Surrogate-model predictions

ML-HSE06 run on Si, Mn(i)–Te(Si) finished: binding energy (isolated defects minus complex) for Te(Si)^+1 + Mn(i)^0 ⇌ (Te(Si)-Mn(i))^+1 = 0.92 eV
ML-estimated HSE06 run on anatase TiO2, Vac(O)–Re(Ti) finished: binding energy (isolated defects minus complex) for neutral pair from neutral constituents = 0.17 eV
estimated HSE06 run on 2H-WSe2, Zn(W)–Sc(W) (remark: shallow levels aren't counted) finished: (-2/-3) CTL above the VBM = 1.22 eV
ML-HSE06 run on 4H-SiC, vanadium interstitial adjacent to Si-site P (remark: shallow levels aren't counted) finished: (+1/0) CTL above the VBM = 2.44 eV
estimated HSE06 run on monoclinic HfO2 (P2_1/c), Cr(i)–Sn(Hf) (remark: shallow levels aren't counted) finished: (+4/+3) CTL above the VBM = 1.12 eV
estimated HSE06 run on α-Al2O3 (R-3c), Se(O)–N(O) (remark: shallow levels aren't counted) finished: (+1/0) CTL above the VBM = 2.74 eV
ML-estimated r2SCAN run on monoclinic ZrO2, migration of the Y interstitial, q = +3 finished: migration barrier = 2.17 eV
ML-predicted r2SCAN run on LaAlO3 (R-3c), Hf migration by the interstitial mechanism, rhombohedral, charge +2 finished: migration barrier = 1.77 eV
ML-HSE06 run on Ga1 N1, Si(Ga)–Ba(Ga) finished: binding energy (isolated defects minus complex) for Fermi level at the valence band maximum = 0.12 eV
estimated HSE06 run on diamond-cubic Ge (Fd-3m), Y on Ge's site next to interstitial Mn finished: binding energy (isolated defects minus complex) for Y(Ge)^-1 + Mn(i)^+1 ⇌ (Y(Ge)-Mn(i))^0 = 0.67 eV
ML-predicted HSE06 run on Ga1 Sb1, C(i)–Zn(Ga) (remark: shallow levels aren't counted) finished: (+1/-1) CTL above the VBM = 0.3 eV
ML-predicted HSE06 run on As1 Ga1, Ti(Ga)–S(As) (remark: shallow levels aren't counted) finished: (+2/+1) CTL above the VBM = 0.12 eV